Estimates from a network trained on simulations for known or invented materials.

With ML-r2SCAN, we obtain for SrMg3Al8 (space group P3m1, No. 156) a free-carrier plasma frequency of 5.3 eV. With ML-r2SCAN, we obtain for ordered Ba2In1.5Ga1.5Ag (space group P4/nmm, No. 129) a free-carrier plasma frequency of 2.5 eV. With ML-r2SCAN, we obtain for V3PbC2 (space group R-3c, No. 167) a free-carrier plasma frequency of 3.6 eV. Calculations on Sn2AgZn (space group Amm2, No. 38) with ML-r2SCAN yield a free-carrier plasma frequency of 7.2 eV. Calculations on U4PO3 (space group I4/mmm) with ML-r2SCAN yield a free-carrier plasma frequency of 2.5 eV. Calculations on ordered Fe7Si0.25Ge1.75HgTe2 (space group Imm2, No. 44) with ML-r2SCAN yield a free-carrier plasma frequency of 2.1 eV. Calculations on Ca3TiRuO7 (space group P2/c, No. 13) with ML-r2SCAN yield a free-carrier plasma frequency of 1.4 eV. Calculations on Ce4In3Si (space group Pmm2) with ML-r2SCAN yield a free-carrier plasma frequency of 1.7 eV. With ML-r2SCAN, we obtain for La2CuZn5 (space group Cmcm) a free-carrier plasma frequency of 3.0 eV. Calculations on SrIn2Bi2 (space group Cmcm) with ML-r²SCAN+rVV10 yield a free-carrier plasma frequency of 4.7 eV. With ML-r2SCAN, we obtain for MgRu5Cu6 (space group Immm) a free-carrier plasma frequency of 3.5 eV. Calculations on InMo3N5 (space group P-1, No. 2) with ML-r2SCAN yield a free-carrier plasma frequency of 2.0 eV. With ML-r2SCAN, we obtain for LiVZn10Fe (space group Pmmm) a free-carrier plasma frequency of 3.0 eV. Calculations on LaPd2PtSi (space group P4mm, No. 99) with ML-r2SCAN yield a free-carrier plasma frequency of 4.5 eV. Calculations on Mg2SiAl3 (space group P4/mmm, No. 123) with ML-r2SCAN yield a free-carrier plasma frequency of 8.9 eV. With ML-r2SCAN, we obtain for La15Zn6Pd5Au10 (space group C2/m) a free-carrier plasma frequency of 2.3 eV. With ML-r2SCAN, we obtain for Pd7SnAs2Bi2 (space group I4/mmm, No. 139) a free-carrier plasma frequency of 4.6 eV. Calculations on BaNiAlSi2 (space group I-4m2) with ML-r2SCAN yield a free-carrier plasma frequency of 3.8 eV. Calculations on Ni4Rh2Zn (space group C2/m, No. 12) with ML-r2SCAN yield a free-carrier plasma frequency of 4.4 eV. Calculations on CoAl10 (space group Fd-3m, No. 227) with ML-r2SCAN yield a free-carrier plasma frequency of 3.6 eV. With ML-r2SCAN, we obtain for Sc2MnRu3 (space group Cmmm) a free-carrier plasma frequency of 4.7 eV. With ML-r2SCAN, we obtain for Ti3Ni2RhPb3 (space group P-62m) a free-carrier plasma frequency of 1.9 eV. With ML-r2SCAN, we obtain for Nb2RhIr9 (space group P4/mmm, No. 123) a free-carrier plasma frequency of 5.2 eV. Calculations on YCs8P4 (space group I4/m) with ML-r2SCAN yield a free-carrier plasma frequency of 0.8 eV. With ML-r2SCAN, we obtain for CaPd5As2 (space group I4/mmm, No. 139) a free-carrier plasma frequency of 3.8 eV. With ML-r2SCAN, we obtain for Co5Ga4Te2 (space group R-3m, No. 166) a free-carrier plasma frequency of 2.7 eV. Calculations on Yb2Zn3As9 (space group P1, No. 1) with ML-r2SCAN yield a free-carrier plasma frequency of 1.1 eV. With ML-r2SCAN, we obtain for Sr2NiSi4Ga3 (space group P-4m2, No. 115) a free-carrier plasma frequency of 4.3 eV. Calculations on Zr3CoRu (space group Fmmm, No. 69) with ML-r2SCAN yield a free-carrier plasma frequency of 2.8 eV. With ML-r2SCAN, we obtain for NbRuInAu (space group Pmmm, No. 47) a free-carrier plasma frequency of 4.7 eV. With ML-r²SCAN+rVV10, we obtain for LaW2As5 (space group P21/m) a free-carrier plasma frequency of 1.8 eV. With ML-r2SCAN, we obtain for ZrNiZn2 (space group Cmcm, No. 63) a free-carrier plasma frequency of 3.9 eV.